Estimates, from a fitted model

# ML-estimated band gap [electron volts]; ML-estimated volume per atom [Å³]; ML-estimated thermal conductivity [W/(m K)]
HfSnTe3, 0.27, 31, 0.88
CsTi0.3W1.7O6, 3.31, 15.5, 1.42
Hg3(OI)2, 2.21, 25, 0.63
CuGa0.84In0.16Te2, 1.24, 27, 4.02
Ca2YTaO6, 4.67, 13.1, 2.87
Ba0.49Sr0.51MoO4, 4.53, 15.4, 2.95
Rb2P2Al2S9, 3.43, 26, 1.23
K3CdBrO5, 3.89, 17.9, 0.91